ML-HSE06 + spin-orbit coupling gives the In0.0625Al0.9375As0.3125P0.6875/InxGa1−xP (x = 0.125) heterojunction on a (001) GaP substrate (remark: this method failed a lab check) a CBO (In0.125Ga0.875P relative to In0.0625Al0.9375As0.3125P0.6875) of 0.52 eV.
ML-r2SCAN meta-GGA gives the (10-1) surface of Co3HgN [P-1] a surface energy σ of 0.90 J/m2.
ML-r²SCAN with HSE06 band edges predicts that the diamond(110)–OsB2 interface (remark: this method failed a lab check) has an n-SBH of 4.54 eV.
ML-r²SCAN+rVV10 with HSE06 band edges predicts that single-layer ZrNCl contacted by ZrC(100) (remark: this method failed a lab check) has an n-SBH of 0.05 eV.
an ML model of a dielectric-dependent hybrid + spin-orbit coupling predicts that the AgTaO3/Ba0.5Sr0.5Ti0.25Ge0.75O3 heterojunction on a (001) Ba0.5Pb0.5TiO3 substrate (remark: this method failed a lab check) has a CBO (Ba0.5Sr0.5Ti0.25Ge0.75O3 relative to AgTaO3) of -0.08 eV.
ML-r2SCAN meta-GGA predicts that the (001) surface of mercury calcium oxide HgCaO2 [No. 12] has an ionisation energy of 5.44 eV.
ML-r²SCAN with HSE06 band edges gives a native F interstitial (F_i) in calcium fluorochloride (CaClF) [No. 129] (in the growth that favours it most) (remark: further charges may be stable) a defect formation energy at mid-gap of 1.65 eV.
ML-HSE06 hybrid DFT predicts that a N atom occupying a Se lattice site (N_Se) in niobium selenide Nb2Se9 [No. 2] (remark: further charges may be stable) has a transition level ε(+/0) measured from the VBM of 0.35 eV.
ML-r²SCAN+rVV10 gives paired Se-on-Ge and Ge-on-Se antisites in GeSe5 [No. 25] (charge: 0) a ΔE for site exchange of a nearby atom pair of 1.35 eV.
ML-r2SCAN meta-GGA gives the (001) Ag2HgOSe3Si surface [No. 8] a surface energy σ of 0.23 J/m2.
ML-r²SCAN+rVV10 with HSE06 band edges predicts that cubic PbTe(110) with a cubic Y2Ti2O7(110) overlayer has a VBO (Y2Ti2O7 relative to PbTe) of -3.16 eV.
ML-r2SCAN meta-GGA predicts that the lead zinc sulfide PbZn3S4 [No. 121] has a directionally averaged lattice thermal conductivity κ_l at 300 K for a monoisotopic composition (Peierls–Boltzmann equation, r2SCAN) of 2.99 W/m-K.